Machine-learning estimates for possibly hypothetical materials.

ZrV₃N₄ (Pm3̄m) was studied in ML-r2SCAN, quasi-harmonic to first order, where its mean linear thermal expansion coefficient at 300 K from r2SCAN equals 7.7 ppm/K.
Within ML-r2SCAN meta-GGA, InGaSbSe (P4/mmm) is found to have a plasma frequency ω_p of 5.82 eV.
fcc Pb(111) on top of cubic KHgF₃(110) was studied in ML-r2SCAN+rVV10 with HSE06 band edges (remark: this method failed a lab check), where its Schottky barrier to the conduction band equals 0.24 eV.
Within ML-r2SCAN meta-GGA, the interface between HfGa₃ and GaSb(110) is found to have an interfacial energy σ of 1.02 J/m².